ML-r²SCAN with HSE06 band edges predicts that interstitial Ge in BaGeN2 [Cmce] (remark: further charges may be stable) has a transition level above valence band (+1/0) of 2.18 eV.